This document contains no calculations or measurements, only machine-learned estimates of what each named method would give. Some random noise has been added.

The relaxed work of adhesion for an overlayer of aluminum(111) on vanadium monoboride (101) with hydrogen at an areal density of 4.4 nm^-2 at the buried interface (remark: not checked against measurements), according to ML-estimated DFT (r2SCAN), is 2.0 J/m².
In the ML-estimated DFT (r2SCAN) description of palladium(001) deposited over an amount of oxygen equivalent to 1/4 ML on TaN-terminated tungsten carbide-type tantalum nitride (10$\bar{1}$1) (remark: not checked against measurements), the separation energy per unit area (after relaxation, impurity kept on the side that minimizes the energy) is about 1.4 J/m².
For a system consisting of the silver(111)-on-tantalum pentoxide (100) interface carrying sulfur at 6.6 atoms per nm² (remark: this method failed a lab check: a work of adhesion's change between two substrates), the ML-estimated r2SCAN+rVV10 work of adhesion (energy per area to part the interface into relaxed surfaces, leaving the impurity where the energy is lower) is about 0.36 J/m².
System: the lead(001)/palladium silicide (10$\bar{1}$1) interface after the addition of 9.4e14 atoms/cm² of chlorine (remark: not checked against measurements); functional: ML-estimated DFT (r2SCAN); interfacial work of separation: 0.51 J/m².
Modelling CuAu(101)/zinc fluoride (110) with chlorine impurities at 1.1e15 cm⁻² between film and substrate (remark: this method failed a lab check: a work of adhesion's change between two substrates) with ML-estimated r2SCAN+rVV10, one finds that the work of separation (relaxed, with the impurity staying on whichever surface gives the lower energy) is 0.6 J/m².
In the case of titanium nitride (001) on tantalum(V) nitride (110) with sulfur at 0.38 monolayer coverage where the two meet (remark: not checked against measurements), the work of separation from ML-estimated DFT (r2SCAN) is about 0.5 J/m².
ML-estimated DFT (r2SCAN) predicts the work of separation (relaxed, with the impurity staying on whichever surface gives the lower energy) for the bismuth(0001)/yttrium oxyfluoride (0001) junction incorporating carbon impurities at 2.7e14 cm⁻² (remark: not checked against measurements) to be 0.2 J/m².
Based on ML-estimated DFT (r2SCAN), the work of adhesion (energy per area to part the interface into relaxed surfaces, leaving the impurity where the energy is lower) for the rhodium(001)/tin dioxide (110) interface after the addition of 9.3e14 atoms/cm² of magnesium (remark: not checked against measurements) is estimated at 2.0 J/m².
